Estimates from a network trained on simulations (not calculations):

With ML-r2SCAN+rVV10, we obtain for MgAl2Se4 (space group Pnma) (remark: without LO-TO splitting) a highest phonon wavenumber at q = 0 (without LO–TO splitting) of 411 cm⁻¹.

Calculations on ordered CuIn0.5Al0.5Se0.5S1.5 (space group P1) with ML-r2SCAN (remark: without LO-TO splitting) yield a highest phonon wavenumber at q = 0 (without LO–TO splitting) of 418 cm⁻¹.

Calculations on CuV2F12 (space group P-1) with ML-r2SCAN+rVV10 (remark: without LO-TO splitting) yield a highest phonon wavenumber at q = 0 (without LO–TO splitting) of 778 cm⁻¹.

Calculations on Li2SrHfF8 (space group C2221) with ML-r2SCAN (remark: without LO-TO splitting) yield a highest phonon wavenumber at q = 0 (without LO–TO splitting) of 598 cm⁻¹.

Calculations on Ti8Co3CuGe2C6 (space group P4/mmm) with ML-r2SCAN (remark: without LO-TO splitting) yield a highest phonon wavenumber at q = 0 (without LO–TO splitting) of 719 cm⁻¹.

Calculations on YAgF4 (space group I41/amd) with ML-r2SCAN (remark: without LO-TO splitting) yield a highest phonon wavenumber at q = 0 (without LO–TO splitting) of 446 cm⁻¹.

With ML-r2SCAN+U, we obtain for CaLaCrMoO6 (space group Pc) (remark: without LO-TO splitting) a highest phonon wavenumber at q = 0 (without LO–TO splitting) of 730 cm⁻¹.

Calculations on Mg2GeO4 (space group Imma) with ML-r2SCAN (remark: without LO-TO splitting) yield a highest phonon wavenumber at q = 0 (without LO–TO splitting) of 738 cm⁻¹.